Learned estimates of DFT results for possibly hypothetical materials (not calculations).

Calculations on Si5ZrN3 (C2/m, No. 12) with ML-r2SCAN meta-GGA yield a formation energy of -0.77 eV atom⁻¹.